Machine-learning estimates, not calculations

| Formula | Method | Remark | Work of separation [J m-2] |
|---|---|---|---|
| I4/m Ti5Te4(110) on P63/mmc Cd(10-11) | ML-r2SCAN+rVV10 | - | 0.8 |
| face-centered cubic Au(110) with a hexagonal NiAs(10-10) overlayer | ML-r2SCAN+rVV10 | - | 1.7 |
| orthorhombic Zn2SnO4(100) [spinel (110)] with a delafossite PtCoO2(01-12) overlayer | ML-r2SCAN+rVV10 | this method failed a lab check: work of separation | 1.5 |
| orthorhombic CoAsS(010) with an orthorhombic CaTiO3(010) overlayer | ML-r2SCAN+rVV10 | - | 0.8 |
| tetragonal SnO2(100) with a B1 NdTe(100) overlayer | ML-r2SCAN+rVV10 | this method failed a lab check: work of separation | 1.8 |
| orthorhombic Ag2BaSnSe4(010) with a cubic Na2Se(111) overlayer | ML-r2SCAN+rVV10 | - | 0.2 |
| cubic GaAs(111)B with a hexagonal Sc5Si3(0001) overlayer | ML-r2SCAN+rVV10 | this method failed a lab check: work of separation | 2.5 |
| orthorhombic NiGe(101) with a cubic ScPt(111) overlayer | ML-r2SCAN+rVV10 | - | 2.9 |
| cubic NaF(100) with a tetragonal TaP(101) overlayer | ML-r2SCAN+rVV10 | this method failed a lab check: work of separation | 0.4 |
| tetragonal BaTiO3(210) with a tetragonal WSi2(110) overlayer | ML-r2SCAN+rVV10 | this method failed a lab check: work of separation | 1.8 |
| P4mm BaTiO3(100) on R-3m NaLuS2(10-14) | ML-r2SCAN+rVV10 | - | 1.7 |
| hexagonal BaAgP(10-12) with an orthorhombic NbB(001) overlayer | ML-r2SCAN+rVV10 | this method failed a lab check: work of separation | 2.1 |
| I4/mmm Gd2BiO2(101) on I-42d AgGaTe2(110) | ML-r2SCAN+rVV10 | this method failed a lab check: work of separation | 1 |
| monoclinic TaON(100) with an orthorhombic Ca3VN3(100) overlayer | ML-r2SCAN+rVV10 | - | 1.4 |
| Ti-ended Ti3SiC2(0001) (312 MAX structure) with a Ni(001) overlayer | ML-r2SCAN+rVV10 | this method has passed no lab check, and failed one on pairs that react | 5.3 |
| P63/mcm Sc5Si3(10-10) on Pm-3m FeCo(110) | ML-r2SCAN+rVV10 | - | 4.2 |
| hexagonal TaS2(0001) with a cubic YIr2(111) overlayer | ML-r2SCAN+rVV10 | - | 2.5 |
| F-43m GaAs(110) on Cmcm TlI(111) | ML-r2SCAN+rVV10 | - | 0.5 |
| tetragonal Ta5Ge3(110) with a cubic ScSe(100) overlayer | ML-r2SCAN+rVV10 | - | 1.9 |
| tetragonal MnIr(110) with a monoclinic TaSb2(20-1) overlayer | ML-r2SCAN+rVV10 | - | 2.8 |
| orthorhombic YCrO3(100) with a rhombohedral InF3(10-14) overlayer | ML-r2SCAN+rVV10 | - | 2.5 |
| cubic CoCr2O4(100) with a B1 LiF(100) overlayer | ML-r2SCAN+rVV10 | - | 0.7 |
| cubic RhSi(110) with a tetragonal CoSn2(110) overlayer | ML-r2SCAN+rVV10 | - | 2.5 |
| Al(111) on ZnO(11−20) (wurtzite structure) | ML-r2SCAN+rVV10 | this method failed a lab check: a work of adhesion's change between two substrates | 1.7 |
| tetragonal Cu2HgGeS4(001) with a cubic SrTl(110) overlayer | ML-r2SCAN+rVV10 | this method failed a lab check: work of separation | 1.2 |
| Fm-3m CaS(100) on P-3m1 SrZn2P2(10-11) | ML-r2SCAN+rVV10 | - | 0.8 |
| NaTaO3(001) (orthorhombic perovskite structure) with a Cu(001) overlayer | ML-r2SCAN+rVV10 | this method failed a lab check: a work of adhesion's change between two substrates | 0.9 |
| Mn5Si3-type Ti5Si3(10-10) with a hexagonal PdTe(0001) overlayer | ML-r2SCAN+rVV10 | - | 3.9 |
| cubic V3Sn(100) with a FeB-type TiB(001) overlayer | ML-r2SCAN+rVV10 | - | 4.4 |
| rhombohedral RbHoSe2(10-14) with a rhombohedral RbErS2(10-14) overlayer | ML-r2SCAN+rVV10 | - | 1 |
| tetragonal MgF2(100) with an orthorhombic K2PtS2(011) overlayer | ML-r2SCAN+rVV10 | - | 0.3 |
| NaCl-type TbN(100) with a monoclinic CoGe(100) overlayer | ML-r2SCAN+rVV10 | this method failed a lab check: work of separation | 1.9 |